Learned estimates of DFT results for materials that may not exist (not first-principles results)

TaAg3Se2Te2 (space group No. 35), Ta vacancy (VTa); ML-DD-RSH-CAM (remark: further charges may be stable); transition level above valence band (0/-1): 1.02 eV
CdTi4As6O24 (space group No. 148); ML-r2SCAN; shear modulus: 43.4 GPa
Td-WTe2 (001)/hexagonal Hf (0001) interface; ML-r²SCAN+rVV10 (remark: this method failed a lab check); work of separation: 1.69 J/m²
melt-quenched amorphous SnAlON (35.2 at.% Sn, 2.6 at.% Al, 37.9 at.% O and 24.3 at.% N); ML-r²SCAN+rVV10 (remark: a learned potential made the glass); density: 6.27 g/cm³
Co (10-10)/Bi2Se3 monolayer contact; ML-r²SCAN+rVV10; unrelaxed work of separation: 3.24 J/m²
C22H16Ag4N14O12 (space group No. 2); ML-GW (G0W0@r²SCAN); predicted band gap: 3.94 eV
RbSeTcO7 (010) surface (space group No. 28); ML-r²SCAN+U+rVV10; surface energy: 0.24 J/m²
AuCoO2 (space group No. 166); ML-HSE06, on the structure from r²SCAN+U; electronic permittivity in HSE06: 10.2
melt-quenched amorphous N-B-Ta (19 at.% B and 7 at.% Ta, balance N); ML-r2SCAN (remark: a learned potential made the glass; the modulus is about 15% above a fully relaxed glass's); Young's modulus: 82 GPa
SrSnO3/Y0.5Bi0.5ScO3 heterojunction, (001) orientation, at the in-plane lattice constant of SrSnO3; an ML model of a dielectric-dependent hybrid + SOC (remark: this method failed a lab check); electron barrier from the first layer into the second: 1.39 eV
SnNa2GeP2 (space group No. 6); ML-r²SCAN and r²SCAN+rVV10; electronic permittivity: 9.5
Pr3C2S8I (space group No. 15); ML-r2SCAN; hole mass: 1.73 m_e
Hf3Ti3Au2 (space group Pmm2); ML-r2SCAN; shear modulus: 68 GPa
Zr0.6Mg0.4O1.6 on a GaAs substrate; ML-r²SCAN with hybrid band edges (remark: a learned potential made the glass; this method failed a lab check); electron barrier: 1.84 eV
CrLiSiO4 (space group No. 62); ML-r²SCAN+U; shear modulus: 91 GPa
amorphous B43Ca42Si15; ML-r2SCAN (remark: a learned potential made the glass); density: 2.24 g/cm³